Properties predicted by machine learning for materials that may not exist (not simulated directly).

We ran ML-r2SCAN+rVV10 on amorphous Fe88N12 at 2.413 g/cm³ (remark: a learned potential made the glass) and found that its formation energy is 0.2 eV/atom.